YBiS₃ in Pnma, orthorhombic, (100) surface plane
functional: ML-r2SCAN meta-GGA
VBM depth below vacuum: 5.89 eV

NiSi(NdO3)2 in R-3, (10-14) surface
functional: ML-r2SCAN meta-GGA
remark: 4f levels left out
VBM depth below vacuum: 5.96 eV

MgAu₂O₄ in Imma, orthorhombic, (211) surface plane
functional: ML-r2SCAN+U
VBM depth below vacuum: 6.34 eV

BaMg17Zn16Te34 in Pna21, (100) surface
functional: ML-r2SCAN+rVV10
VBM depth below vacuum: 5.61 eV

GaBiCr₂O₆ in Pm, monoclinic, (010) surface plane
functional: ML-r2SCAN meta-GGA
VBM depth below vacuum: 5.02 eV

Y₂TeSe₂ in Immm, orthorhombic, (001) surface plane
functional: ML-r2SCAN+rVV10
VBM depth below vacuum: 6.07 eV

TaAg7GeS8 in Pbam, (021) surface
functional: ML-r2SCAN meta-GGA
VBM depth below vacuum: 5.54 eV

KLaSe₄ in P4/nbm, tetragonal, (001) surface plane
functional: ML-r2SCAN+rVV10
VBM depth below vacuum: 1.67 eV

ZnCdPF in P4/nmm, (102) surface
functional: ML-r2SCAN meta-GGA
VBM depth below vacuum: 4.74 eV

La2CuInS5 in Pnma, (100) surface
functional: ML-r2SCAN+rVV10
VBM depth below vacuum: 5.34 eV

La2PdVO6 in P21/c, (001) surface
functional: ML-r2SCAN meta-GGA
VBM depth below vacuum: 3.96 eV

NAs₂ in Pbam, orthorhombic, (010) surface plane
functional: ML-r2SCAN+D4
VBM depth below vacuum: 4.94 eV